Estimates, from a fitted model

# ML-estimated E_g [eV]; ML-estimated thermal expansion coefficient [×10⁻⁶ K⁻¹]
LaOSbTe₂: 0.64, 15
SrTe₀.₁₅S₀.₈₅: 3.93, 14
EuSiAg₂S₄: 2.27, 12
In0.48Al0.52As0.41Sb0.59: 1.10, 5.4
Li5In0.97Ga0.03Te4: 2.09, 20
BaZnCoO₃Cl: 2.47, 16
rhombohedral MgAl₃.₉₉In₀.₀₁As₄S (R3m, #160): 2.20, 5.0
CsPb₀.₈Sn₀.₂I₃: 1.51, 31
CsSi₂N₃: 4.83, 7.5
Pb0.94Ag0.06Se: 0.30, 19
RbDyZnS₃: 3.27, 18
cubic Cs₂PbI₀.₆Cl₅.₄ (Fm3̄m, #225): 2.75, 38
Cd₀.₂₃Zn₀.₇₇S: 3.20, 6.8
Ca₀.₄₅Hg₀.₀₅TaO₃: 3.94, 6.9
CSeO: 4.97, 26
YbMn₀.₄₉Ni₀.₅₁O₃: 1.58, 10
F1.5H0.5: 5.33, 40
YAl₂AgS₅: 2.65, 10
CsGeAsS₅: 2.55, 23
Cd₀.₄Zn₀.₆Se: 2.18, 6.6
La0.63Lu0.37As: 0.41, 11
TlCo₀.₁₂As₂.₈₈PbS₆: 1.64, 17
tetragonal PtAgSe₂ (P4̄2c, #112): 0.48, 10
TiAlN₁₄: 3.42, 22